# Learned estimates of DFT results for known or invented materials

Compound & Symmetry & Case & Method & 50% quantile of the κ$_{L}$-weighted phonon frequency distribution [cm^-1] \\
\hline
tetragonal RaAg$_{2}$Hg$_{2}$O$_{4}$ & #125 & T = 300 K & ML-r2SCAN & 27.8 \\
C12H12AgN5O5S & No. 2 & 300 K & ML-r2SCAN & 44.8 \\
orthorhombic Ca$_{6}$Te$_{4}$SeS & #65 & T = 300 K & ML-r2SCAN+rVV10 & 44.7 \\
triclinic MgZrScFeTe$_{2}$S$_{12}$ & #2 & T = 300 K & ML-r2SCAN+U & 36.8 \\
orthorhombic Y$_{2}$Be$_{2}$O$_{5}$ & #62 & T = 300 K & ML-r2SCAN & 65.0 \\
triclinic Cu$_{2}$CrO$_{6}$ & #2 & T = 300 K & ML-r2SCAN+rVV10 & 72.5 \\
rhombohedral KLuS$_{2}$ (potassium lutetium sulfide) & #166 & T = 300 K & ML-r2SCAN+rVV10 & 63.2 \\
rhombohedral BiRhSe$_{3}$ & #161 & T = 300 K & ML-r2SCAN & 33.9 \\
monoclinic FeNiHg$_{2}$Se$_{2}$S$_{2}$ & #12 & T = 300 K & ML-r2SCAN+rVV10 & 30.9 \\
monoclinic Na$_{6}$La$_{2}$Dy$_{3}$YTe$_{12}$ & #12 & T = 300 K & ML-r2SCAN+rVV10 & 34.6 \\
monoclinic BaMg$_{5}$Te$_{6}$ & #12 & T = 300 K & ML-r2SCAN+rVV10 & 32.4 \\
monoclinic Fr$_{3}$CsTe$_{5}$Pd$_{3}$ & #14 & T = 300 K & ML-r2SCAN & 17.9 \\